Estimated by a model fitted to DFT

Task: estimate the surrogate r2SCAN+rVV10 result for Ta-terminated Ta2N (0001) with a Nb (110) overlayer (remark: this method has passed no lab check, and failed one on pairs that react).
Answer: work of separation (WoS) 5.5 J/m²

Q: What does surrogate r2SCAN+rVV10 give for Ti5Si4 (001) (P41212) on NbIr3 (110) (Pm-3m)?
A: The work of interfacial separation is 5 J/m².

Q: What does surrogate r2SCAN+rVV10 give for PbF2 (111) with a Pd (111) overlayer (remark: this method failed a lab check: a work of adhesion's change between two substrates)?
A: The work of separation (WoS) is 0.9 J/m².

Task: estimate the surrogate r2SCAN+rVV10 result for NbAs (103) (I41md) on InTe (111) (Fm-3m).
Answer: work of interfacial separation 1.2 J/m²

Task: estimate the surrogate r2SCAN+rVV10 result for P6/mmm BaAg5(11-21) on I41/a CaZnF4(001) (remark: this method failed a lab check: work of separation).
Answer: work of interfacial separation 0.8 J/m²

Q: What does surrogate r2SCAN+rVV10 give for CoGa (110) (Pm-3m) on MnPd (001) (P4/mmm)?
A: The work of interfacial separation is 3.6 J/m².

Q: What does surrogate r2SCAN+rVV10 give for TiSb2 (101) (I4/mcm) on PdSi (111) (Pnma)?
A: The work of interfacial separation is 1.9 J/m².

Q: What does surrogate r2SCAN+rVV10 give for Y5Si3 (10-10) (P63/mcm) on TiN (100) (Fm-3m)?
A: The work of interfacial separation is 1.7 J/m².

Q: What does surrogate r2SCAN+rVV10 give for Hf3Te2 (001) (I4/mmm) on ZrTe (11-20) (P-6m2)?
A: The work of interfacial separation is 0.5 J/m².

Q: What does surrogate r2SCAN+rVV10 give for Nb(110) on HfN(001) (rock salt structure) (remark: this method has passed no lab check, and failed one on pairs that react)?
A: The work of separation (WoS) is 3.3 J/m².

Task: estimate the surrogate r2SCAN+rVV10 result for Ca (110) (Fm-3m) on AlF3 (10-14) (R-3c) (remark: this method failed a lab check: work of separation).
Answer: work of interfacial separation 0.9 J/m²

Q: What does surrogate r2SCAN+rVV10 give for TiAl (110) (P4/mmm) on PdP2O6 (010) (Pmna) (remark: this method failed a lab check: work of separation)?
A: The work of interfacial separation is 1.6 J/m².

Task: estimate the surrogate r2SCAN+rVV10 result for Nb2GaC (0001) (P63/mmc) on Cu2O (111) (Pn-3m) (remark: this method failed a lab check: work of separation).
Answer: work of interfacial separation 4.1 J/m²

Q: What does surrogate r2SCAN+rVV10 give for Mo2B (211) (I4/mcm) on PdTe (0001) (P63/mmc)?
A: The work of interfacial separation is 3.4 J/m².

Q: What does surrogate r2SCAN+rVV10 give for Pnma Cr3C2(101) on P63/mmc PtSn(10-10)?
A: The work of interfacial separation is 2.6 J/m².

Task: estimate the surrogate r2SCAN+rVV10 result for In (110) (I4/mmm) on WN (0001) (P-6m2).
Answer: work of interfacial separation 3.1 J/m²

Task: estimate the surrogate r2SCAN+rVV10 result for TiB2 (0001) (P6/mmm) on HfO2 (010) (Pbca) (remark: this method failed a lab check: work of separation).
Answer: work of interfacial separation 3.5 J/m²

Q: What does surrogate r2SCAN+rVV10 give for LaYO3 (001) (Pnma) on ZnGa2O4 (110) (Fd-3m)?
A: The work of interfacial separation is 2.2 J/m².

Task: estimate the surrogate r2SCAN+rVV10 result for Co2MnGa (111) (Fm-3m) on BaTe2 (101) (I4/mcm) (remark: this method failed a lab check: work of separation).
Answer: work of interfacial separation 2.2 J/m²

Task: estimate the surrogate r2SCAN+rVV10 result for MnIr (112) (P4/mmm) on MgPd (111) (Pm-3m).
Answer: work of interfacial separation 3.5 J/m²

Q: What does surrogate r2SCAN+rVV10 give for YZn (111) (Pm-3m) on SrCuAs (0001) (P63/mmc) (remark: this method failed a lab check: work of separation)?
A: The work of interfacial separation is 1.8 J/m².

Task: estimate the surrogate r2SCAN+rVV10 result for YAlO3 (100) with a Sr (111) overlayer (remark: this method failed a lab check: a work of adhesion's change between two substrates).
Answer: work of separation (WoS) 1.1 J/m²

Task: estimate the surrogate r2SCAN+rVV10 result for LuRh2 (111) (Fd-3m) on TaAs2 (20-1) (C2/m).
Answer: work of interfacial separation 3 J/m²

Q: What does surrogate r2SCAN+rVV10 give for Pm-3m ScPd3(110) on R-3c GaF3(10-14) (remark: this method failed a lab check: work of separation)?
A: The work of interfacial separation is 1.6 J/m².